Surrogate-model predictions

When N on Ga's site next to interstitial Ga in wurtzite GaN (P63mc) is calculated with estimated DFT-HSE06, the E_b for (N(Ga)-Ga(i))^2+ from N(Ga)^0 + Ga(i)^2+ (energy cost of separating the pair) is 4.47 eV.

We ran surrogate DFT-HSE06 on the Cl(C)–v(C) center in 3C-SiC and found that its E_b for neutral defects (energy cost of separating the pair) is 1.94 eV.

When the Fe(i)–Na(i) center in diamond cubic Si (No. 227) is calculated with surrogate DFT-HSE06, the E_b for E_F at the CBM (energy cost of separating the pair) is 0.15 eV.

We ran estimated DFT-r2SCAN on Ge interstitial migration in tetragonal ZrO2 (q = 0) and found that its migration barrier is 1.23 eV.